Estimates, from a fitted model

For each compound: ML-estimated thermal conductivity [W/(m K)]; ML-estimated Debye θ [K]
La2PdTiSe6 is 0.75, 234
SrAg2SnSe4 is 0.494, 164
CoGe2 is 33.5, 397
Nd3Ho4Fe3O15 is 3.41, 438
Eu3Tl is 1.33, 133
Al5AgS8 [No. 227] is 2.60, 378
LaY6Ge6I3O30 is 2.51, 408
RbTbIrSe4 is 1.37, 177